* LiAu₂Si [Pnma, orthorhombic]: ML-r²SCAN interband ε2 (1.5 eV) 21.8
* CaY₃Mg₂Al₂Pd₄ [Cc, monoclinic]: ML-r²SCAN interband ε2 (1.5 eV) 20.1
* BaAl₆Cu₁₀PIr [P2₁3, cubic]: ML-r²SCAN interband ε2 (1.5 eV) 29.5
* CrSbTe [P4/nmm, tetragonal]: ML-r2SCAN+rVV10 interband ε2 (1.5 eV) 15.3
* SrZn₂Bi [R3̄m, rhombohedral]: ML-r2SCAN+rVV10 interband ε2 (1.5 eV) 19.3
* Hg₇ZnBi₂ [P4̄m2, tetragonal]: ML-r²SCAN interband ε2 (1.5 eV) 31.1
* Sr₅Ga₂Sn₅ [C2/m, monoclinic]: ML-r²SCAN interband ε2 (1.5 eV) 18.9
* TeHfV₂Sb₂ [I4mm, tetragonal]: ML-r²SCAN interband ε2 (1.5 eV) 20.4
* La₄Ga₉NiPt₇ [I4̄m2, tetragonal]: ML-r²SCAN interband ε2 (1.5 eV) 19.0
* Hf₄Ti₂CN [P3̄m1, trigonal]: ML-r²SCAN interband ε2 (1.5 eV) 20.6
* Zr₆PdSb [Pm3̄, cubic]: ML-r²SCAN interband ε2 (1.5 eV) 43.5
* FeMo₄ [Immm, orthorhombic]: ML-r²SCAN interband ε2 (1.5 eV) 40.5
* Y₃Ge₃Ru₆CO₂ [P4/mmm, tetragonal]: ML-r²SCAN interband ε2 (1.5 eV) 15.7
* HfGa₄ [Fmmm, orthorhombic]: ML-r²SCAN interband ε2 (1.5 eV) 42.1
* TaCo₂In [Fm3̄m, cubic]: ML-r²SCAN interband ε2 (1.5 eV) 13.1
* Zr₃TiZn₂ [Amm2, orthorhombic]: ML-r²SCAN interband ε2 (1.5 eV) 28.5